| formula | symmetry | system | theory | remark | result |
|---|---|---|---|---|---|
| Ge26Te3Se | Pm | - | ML-r²SCAN+rVV10 | - | predicted VBM–CBM gap 0.0 eV |
| NaSr3ThTlS10 | P-1 | - | ML-r²SCAN+rVV10 | - | hole effective mass 2.4 m_e |
| Cs10Ti2Al2GaP9 | Pnma | - | ML-DD-r²SCANH with spin-orbit coupling | - | predicted VBM–CBM gap 2.3 eV |
| RuSb2(110)/CaSb2O6(11-20) | - | - | ML-r²SCAN+rVV10 with HSE06 band edges | - | valence band offset ΔE_v (positive if lower in CaSb2O6) 3.3 eV |
| CaSr4Cl10 | Immm | Ca/Sr site exchange, charge: 0 | ML-r²SCAN+rVV10 | - | total energy change on exchanging the positions of two nearby atoms -0.2 eV |
| Y5Ge3 | P6_3/mcm | - | ML-r²SCAN | without LO-TO splitting | top zone-centre optical mode 219 cm^-1 |
| Pb3Fe8 | R-3m | Fe/Pb site exchange, charge: 0 | ML-r²SCAN | - | total energy change on exchanging the positions of two nearby atoms 1.4 eV |
| CuTiO3 | Cc | - | ML-r²SCAN+U, with HSE06's ε∞ | - | static relative permittivity 25 |
| body-centered cubic Nb | - | single yttrium impurity atom | ML-r²SCAN | - | solution enthalpy referenced to the pure solute element 1.5 eV |
| V-phase AlSc2Si2 | - | - | ML-r²SCAN | - | intrinsic resistivity at 300 K 25 micro-ohm cm |
| NaIO4 | I4_1/a | - | ML-r²SCAN, quasi-harmonic to first order | - | average linear CTE at 300 K (r2SCAN) 28 ppm/°C |
| Au5Nb18Ti10 | C2 | - | ML-r²SCAN | - | predicted VBM–CBM gap 0.0 eV |
| BeMgSi2P4 | C2 | - | ML-G0W0 with spin-orbit coupling | - | predicted VBM–CBM gap 2.1 eV |
| TiLiRbS3 | Cmcm | - | ML-r²SCAN | - | modulus of rigidity 19 GPa |
| PO1.977N0.349 glass | - | - | ML-r²SCAN+rVV10 | a learned potential made the glass | density 2.6 g/cm3 |
| FeLuGeO4 | P4_122 | - | ML-r²SCAN+U | - | predicted VBM–CBM gap 1.5 eV |
| NbCeO4 | I4_1/a | - | ML-PBE0 | - | predicted VBM–CBM gap 4.0 eV |
| Ba4Mg3Ag2 | C2/m | - | ML-r²SCAN | - | predicted VBM–CBM gap 0.0 eV |
| Tb6Ga2TeS3 | C2/m | - | ML-HSE06 | 4f levels left out | predicted VBM–CBM gap 0.0 eV |
| Ni3Se2(10-11)/InBr(010) interface | - | - | ML-r²SCAN+rVV10 | this method failed a lab check | ideal work of separation 0.5 J/m^2 |
| BiGaO3(001)/ScAl3N4(010) [wurtzite (11-20)] interface | - | - | ML-r²SCAN+rVV10 | this method failed a lab check | ideal work of separation 2.2 J/m^2 |
| KAg2VO4 | C2/c | - | ML-r²SCAN+rVV10 | - | m_e* 1.5 m_e |
| a-Al2O3–crystalline OsPt interface | - | - | ML-r²SCAN | a learned potential made the glass | W_sep (unrelaxed) 1.4 J/m^2 |
| BaLi2Te2 | P-3m1 | T = 300 K | ML-r²SCAN+rVV10 | - | isotopically pure lattice thermal conductivity 5 W/m-K |
| Tl | R-3m | single tungsten impurity atom | ML-r²SCAN+rVV10 | - | solution enthalpy referenced to the pure solute element 3.6 eV |
| 65.8ZnO-22.1K2O-12.1P2O5 glass (mol%) | - | - | ML-r²SCAN | a learned potential made the glass | dielectric constant κ (static) 9 |
| Mn4Y4Te5Se5 | R32 | temperature: 300 | ML-r²SCAN+rVV10 | - | mean κ_lat at 300 K with no phonon–isotope scattering (r2SCAN phonon BTE) 0.9 W/m-K |
| CuRbF3(001) surface | P2_1/c | from the bulk band edges | ML-HSE06 | - | VBM depth below vacuum 6.9 eV |
| Ca3Cr on amorphous HfSiO4 | - | - | ML-r²SCAN | a learned potential made the glass | W_sep (unrelaxed) 2.8 J/m^2 |
| PbTiO3/Sr0.5Pb0.5Hf0.5Ti0.5O3 on NaTaO3(001) | - | - | an ML model of a dielectric-dependent hybrid+SOC | this method failed a lab check | conduction band offset ΔE_c (positive if lower in PbTiO3) 0.8 eV |
| As2O5 | Cm | - | ML-r²SCAN | without LO-TO splitting | top zone-centre optical mode 998 cm^-1 |
| Mg2ZrPt3 | P-3m1 | (0001) surface | ML-r²SCAN | - | work function φ 4.0 eV |